Task: estimate the ML-r2SCAN+rVV10 result for Hf(0001) on ZnTiO3(0001) (ilmenite structure) (remark: this method failed a lab check).
Answer: work of separation 2.80 J/m2

Task: estimate the ML-r2SCAN+rVV10 result for the Bi (0001)/corundum-type In2O3 (01−12) interface (remark: this method failed a lab check).
Answer: work of separation 0.70 J/m2